Approximate values from a learned model

Calculations on Ti$_{8}$Nb$_{6}$Ga$_{9}$Au$_{10}$C$_{12}$ (R3) with ML-r²SCAN yield an energy of formation of -0.56 eV per atom. Calculations on Cs$_{3}$RbBi$_{4}$Cl$_{16}$ (P$\bar{1}$) with ML-r2SCAN+rVV10 yield a mean electron mass of 1.30 electron masses. Calculations on MgB$_{2}$C$_{2}$ (Pbcn) with ML-r2SCAN+rVV10 yield a bulk modulus of 159 GPa. With ML-r2SCAN with HSE06 band edges, we obtain for a $\mathrm{Sr_{Ag}}$ center in disilver oxide (Pn$\bar{3}$m) (remark: further charges may be stable) a transition level above valence band (+1/0) of 1.00 eV. Calculations on amorphous La59Sn41 oxide with ML-r²SCAN (remark: a learned potential made the glass) yield a static dielectric constant of 20.3. With ML-r²SCAN, we obtain for Mg$_{5}$CoSi$_{2}$NiRu (R3) a bulk modulus of 97 GPa. With ML-r²SCAN, we obtain for Sc3PtCu2 (P-3m1) a shear modulus of 45.4 GPa. Calculations on Ca$_{3}$Zr$_{2}$Si$_{3}$O$_{12}$ (Ia$\bar{3}$d) with ML-r2SCAN+U yield a mean electron mass of 2.9 electron masses. Calculations on Hf$_{2}$Ni$_{2}$Cu$_{2}$InAl (P$\bar{4}$m2) with ML-r²SCAN yield a bulk modulus of 153 GPa. Calculations on a $\mathrm{Vac_{B}}^{0}$ center in Ba$_{3}$In(BO$_{3}$)$_{3}$ (R$\bar{3}$) (boron chemical potential at its upper limit) with ML-r²SCAN yield a defect formation energy of 9.12 eV. With ML-r2SCANh, we obtain for Li$_{2}$Hf(CN$_{2}$)$_{3}$ (R$\bar{3}$c) (remark: without LO-TO splitting) a top optical phonon of 2222 cm⁻¹. Calculations on an Al$_{0.875}$Ga$_{0.125}$Sb/InAs heterostructure grown on InP(110) with ML-HSE06+SOC (remark: this method failed a lab check) yield a hole barrier from the first layer into the second of 0.37 eV. With ML-r²SCAN, we obtain for GdB6 on AlGaAs2(001) an interface energy of 0.66 J/m². Calculations on La3ZnTiS7 (P6_3) with ML-HSE06 with spin-orbit coupling where it matters, averaged at 300 K, over all directions yield a mean hole mass in HSE06 of 2.91 mₑ. Calculations on iron trichloride (P312) with ML-HSE yield an electronic permittivity of 4.02. With ML-r²SCAN, we obtain for PdSeS (Pa$\bar{3}$) a resistivity at 300 K of 67 μΩ cm.